{"formula": "SnBaSb₂", "sg": "P4/nmm, no. 129", "case": "(001) slab", "xc": "ML-r2SCAN", "surface energy σ [J/m2]": 0.33}
{"formula": "MoWTe₃Se", "sg": "P3m1, no. 156", "xc": "ML-HSE06", "ion-clamped dielectric constant": 13.9}
{"formula": "SrBiO2Br", "sg": "Cmcm", "case": "C on O's site", "xc": "ML-r2SCAN with HSE06 band edges", "remark": "further charges may be stable", "charge-state transition level (1−/0) referenced to the VBM [eV]": 2.52}
{"formula": "Bi₂CaO₄", "sg": "C2/c, no. 15", "xc": "ML-r2SCANh", "enthalpy of formation [eV/atom]": -1.85}
{"formula": "Ti3NbFe4", "sg": "P4/mmm", "case": "(100) surface", "xc": "ML-r2SCAN", "surface energy σ [J/m2]": 2.53}
{"formula": "junction between In₀.₇₅Ga₀.₂₅P and AlAs, coherently strained to (001)-oriented Al₀.₅₆₂₅Ga₀.₄₃₇₅P", "xc": "ML-HSE06+SOC", "remark": "this method failed a lab check", "barrier height for electrons going from the first layer to the second layer [eV]": -0.12}
{"formula": "Mg₂Ti", "sg": "P6₃/mmc, no. 194", "xc": "ML-r2SCAN", "shear modulus of elasticity [GPa]": 38.7}
{"formula": "Pnma ThS2(011) on P4/nmm PbClF(001)", "xc": "ML-r2SCAN+rVV10", "remark": "this method failed a lab check", "work of separation W_sep [J/m2]": 0.51}
{"formula": "palmierite-type strontium orthovanadate", "case": "(101̄1) slab, from the bulk band edges", "xc": "ML-r2SCAN", "VBM depth below vacuum [eV]": 5.07}
{"formula": "amorphous Si79V21 oxide", "xc": "ML-r2SCAN", "remark": "a learned potential made the glass", "energy of formation [eV/atom]": -2.83}
{"formula": "Mn₁₃Ge₂I₂₄", "sg": "P1̄, no. 2", "case": "(001) slab", "xc": "an ML model of the study of adsorption in HSE06+D4 (starting from r2SCAN's structures)", "adsorption energy E_ads of CO calculated using HSE06 with the D4 dispersion correction [eV]": -0.37}
{"formula": "amorphous Si₂₁Ti₉.₅La₃.₄O₆₆.₁", "xc": "ML-r2SCAN+rVV10", "remark": "a learned potential made the glass", "material density [g/cc]": 3.06}